A machine-learned model estimated all of the following values to approximate the stated functional; they are not calculations or measurements. Some random noise has been added.

In this work, the binding energy (positive if they attract) (between neutral defects) for the (La<sub>Ge</sub>–P<sub>Ge</sub>) defect complex in diamond-cubic germanium at the ML-predicted HSE06 level is 2.1 eV.
For a sodium dopant on a gallium site paired with a cobalt dopant on a gallium site (Na_{Ga}–Co_{Ga}) in GaAs, the complex binding energy (neutral pair from neutral constituents, positive means attraction) expected from ML-predicted HSE06 is 0.4 eV.
The ML-predicted HSE06 result for the pairing energy for neutral pair from neutral constituents (energy released on pairing) of the titanium–antimony complex (Ti_i–Sb_O) in rutile GeO2 (P42/mnm) is 0.51 eV.
Within ML-predicted HSE06, the binding energy Eb for neutral defects (energy released on pairing) for the Cu–Au complex (Cu_i–Au_i) in rutile O2Sn (P42/mnm) comes to 1.3 eV.
If ML-predicted HSE06 is used for the S-Cu pair (S(i)–Cu(i)) in AlAs, the resulting binding energy for neutral pair from neutral constituents (> 0 is attractive) is 1.4 eV.
For a system consisting of the complex formed by a Zr vacancy and a Zn-for-Zr substitution (V_Zr–Zn_Zr) in ordered Hf0.5Zr0.5O2 (Pc, alloy with ordered site occupancy), the ML-predicted HSE06 binding energy Eb (neutral defects, positive = bound) is about 0.1 eV.
Our ML-predicted r²SCAN estimate of the work of separation after relaxation for NiSi (011) coated with Pb (001), with 2.5e14 atoms/cm² of S at the boundary (remark: not checked against measurements) is 0.8 J/m².
Here the trap binding energy (last interstitial only, all species neutral, positive if trapped) for a single Te3V defect in diamond cubic Si (Fd-3m) after capturing an interstitial Fe atom is given by ML-predicted HSE06 as 1.4 eV.
The ML-predicted HSE06 number for the complex binding energy for neutral pair from neutral constituents (positive = bound) of a Zr–Mo defect pair (Zr(Al)–Mo(i)) in 2H-aluminum nitride is 1.2 eV.
The value we adopt for the ML-predicted HSE06 binding energy (positive if they attract) (between neutral defects) of the hafnium–tellurium complex (Hfᵢ–Te_Ge) in germanium is 0.86 eV.
What does ML-predicted r²SCAN give for the work of adhesion (energy per area to part the interface into relaxed surfaces, leaving the impurity where the energy is lower) of an overlayer of Be (0001) on Mo-terminated MoB2 (0001) with F at a coverage of 0.14 ML at the buried interface (remark: not checked against measurements)? 2.4 J/m².
